Al1 Au4 Ca1 P1 (space group Fm-3m)
functional: ML-r2SCAN meta-GGA
average linear thermal expansion coefficient at room temperature: 19.6 10⁻⁶/K